Calculated results with some random noise added

formula & case & functional & binding energy (positive if they attract) (Fermi level at the conduction band's bottom) [eV] \\
\hline
monoclinic hafnium(IV) oxide & $\mathrm{Sr_{Hf}}$-$\mathrm{Sc_{Hf}}$ & approximate HSE06 & -0.41 \\